A fitted model's guesses for possibly hypothetical materials (not simulated directly).

When trigonal ZrTeS (P321, no. 150) is calculated with ML-r2SCAN, quasi-harmonic to first order, the mean linear thermal expansion at 300 K by r2SCAN is 14 10⁻⁶/K.
We ran ML-r2SCAN on monoclinic Si5Ag10Hg5Te8S12 (Pm, no. 6) and found that its mean linear thermal expansion at 300 K is 9 ppm/K.
When 1T-cobalt disulphide is calculated with ML-r2SCAN+rVV10, the mean linear thermal expansion at 300 K is 11 ppm/K.
When monoclinic CaSb4O9 (P2/c, no. 13) is calculated with ML-r2SCAN, quasi-harmonic to first order, the mean linear thermal expansion at 300 K by r2SCAN is 7 10⁻⁶/K.